# Learned estimates of DFT results for materials that may not exist (not first-principles results)

Q: What does ML-r²SCAN, quasi-harmonic to first order give for monoclinic Y2PdGe6 (#12)?
A: The mean linear thermal expansion at 300 K by r2SCAN is 11.6 10⁻⁶/K.

Task: estimate the ML-r2SCAN result for Bi2C2SO6 (Aem2).
Answer: mean linear thermal expansion at 300 K 13.3 ppm/K